These calculated values have been blurred a little, so none is exact.

For the binding energy (Hf_In⁺¹ + W_In⁺³ ⇌ (Hf_In-W_In)⁺⁴, energy released on pairing) for a complex of a tungsten substitutional on indium and a hafnium substitutional on indium in monoclinic InGaZnO₄ (P2/m, ordered mixed crystal) (remark: Hf_In–W_In(+4) may not be converged; W_In(+3) may not be converged), the approximate DFT-r2SCAN value is -0.42 eV.
Question: For Al on Ga's site next to Zn on Ga's site in beta-Ga2O3 (C2/m), what is the binding energy (Al_Ga⁰ + Zn_Ga⁻¹ ⇌ (Al_Ga-Zn_Ga)⁻¹, energy released on pairing) in approximate DFT-HSE06? Answer: 0.2 eV.
The approximate DFT-HSE06 binding energy (V_In⁻³ + V_P⁺¹ ⇌ (V_In-V_P)⁻², energy released on pairing) for a complex of the phosphorus vacancy and the indium vacancy in InP (remark: v_In can rearrange into a lower defect) is 2.2 eV.
Using approximate DFT-HSE06, we find that the binding energy (Ga_Zr⁺¹ + La_Zr⁰ ⇌ (Ga_Zr-La_Zr)⁺¹, energy released on pairing) for a complex of a lanthanum substitutional on zirconium and a gallium substitutional on zirconium in monoclinic ZrO₂ (P2₁/c) (remark: the host may rearrange around Ga_Zr–La_Zr(+1); a lower state of Ga_Zr–La_Zr(+1) may be missing; the host may rearrange around Ga_Zr(+1)) is 1.91 eV.
The table lists the approximate DFT-HSE06 binding energy (Fermi level at the conduction band minimum, energy released on pairing) for a complex of bismuth on a lattice site and bismuth on a lattice site in Si as 0.3 eV.
The value we adopt for the approximate DFT-HSE06 binding energy (N_B⁻¹ + O_N⁰ ⇌ (N_B-O_N)⁻¹, energy released on pairing) of N on B's site next to O on N's site in h-BN (P63/mmc) (remark: the host may rearrange around N_B(-1)) is about 4.5 eV.
